Read every value below as a machine-learned estimate of what the stated method would give, not as a calculation or measurement. Some random noise has been added.

For the Na_i defect where Lu<sub>5</sub>Si<sub>3</sub> meets Si (001) (remark: an idealized interface), the segregation energy (best interface site versus semiconductor bulk, negative values favour pile-up) at the ML-r²SCAN level of theory is about -1.4 eV.
Checked the ML-r²SCAN minimum segregation energy (interface minus semiconductor interior, at the most favourable site) for a-Zr<sub>0.9</sub>Al<sub>0.1</sub>O<sub>1.95</sub> on Si (001) with a substitutional Sb atom at the interface (remark: an idealized interface; a learned potential made the glass) and got about -0.43 eV.
In the ML-r²SCAN description of C on a host lattice site at the interface of Si (001) with an overlayer of TiGa<sub>3</sub> (remark: an idealized interface), the segregation energy is -0.2 eV.
Checked the ML-r²SCAN segregation energy (negative when the best interface site is more stable than a site inside the semiconductor) for the VN/Si (111) heterointerface hosting the Zn-on-Si substitution (remark: an idealized interface) and got -0.9 eV.
Note that the ML-r²SCAN interfacial segregation energy for the Mg-on-Si substitution at the buried interface of Hf<sub>2</sub>Cu-covered Si (001) (remark: an idealized interface) is -2.87 eV.
Estimated segregation energy per atom (most stable interface position minus a position inside the semiconductor) for Te at a site normally held by Si at an interface site in the K/Si (001) stack (remark: an idealized interface) (ML-r²SCAN): about -2.33 eV.
For the segregation energy (negative when the best interface site is more stable than a site inside the semiconductor) for an interstitial W atom at the interface of Si (001) with an overlayer of MoN (remark: an idealized interface), the ML-r²SCAN value is about -1.7 eV.
The short answer is that the ML-r²SCAN interfacial segregation energy (energy at the preferred interface site, taking the semiconductor interior as zero) for one Nb atom in an interstitial position at the Cd/SiGe (001) interface (remark: an idealized interface) is -0.5 eV.
Checked the ML-r²SCAN solute segregation energy (energy with the dopant at its preferred interface site less that with it in the semiconductor) for substitutional N on the Si site at the Si (110) face beneath a layer of TiPt<sub>3</sub> (relaxed from COD 1539263) (remark: an idealized interface) and got -2.88 eV.
Q: What is the ML-r²SCAN segregation energy (dopant energy at the best interface site minus that inside the semiconductor) for ScPd<sub>2</sub>Ga on Si (001) with a single Ta interstitial at the interface (remark: an idealized interface)? A: -1.7 eV.
The short answer is that the ML-r²SCAN segregation energy (dopant energy at the best interface site minus that inside the semiconductor) for interstitial Hf at the Si (111) face beneath a layer of Mo (bcc) (remark: an idealized interface) is about -3.0 eV.
In the ML-r²SCAN description of interstitial Al sitting between the La<sub>5</sub>Si<sub>3</sub> film and the Ge (001) surface (remark: an idealized interface), the bulk-to-interface transfer energy (dopant energy at the best interface site minus that in the semiconductor) is -3.13 eV.
ML-r²SCAN interface segregation energy (referenced to the dopant inside the semiconductor, negative if the best interface site attracts it) for F at an interstitial site at the interface that SiGe (001) forms with Pt<sub>3</sub>Si (remark: an idealized interface): -1.7 eV.
Result for a substitutional Ga atom sitting between the CoSi (FeSi type) film and the Ge (111) surface (remark: an idealized interface), ML-r²SCAN level, segregation energy (energy change on moving the dopant from inside the semiconductor to its most stable interface site): about -0.5 eV.
The ML-r²SCAN functional places the energy of segregation (dopant at the optimal interface site minus dopant in the semiconductor) for the P-on-Si substitution at the interface that SiGe (001) forms with Ti<sub>5</sub>Si<sub>3</sub> (remark: an idealized interface) at -1.6 eV.
This section concerns interstitial N at the CrGe/Si (111) interface (remark: an idealized interface), whose solute segregation energy (energy with the dopant at its preferred interface site less that with it in the semiconductor) in ML-r²SCAN is about -2.1 eV.
Entry for one Ru atom in an interstitial position at the boundary between SiGe (001) and a film of Ni<sub>3</sub>Ge (Cu3Au type) (remark: an idealized interface): ML-r²SCAN segregation energy = -2.5 eV.
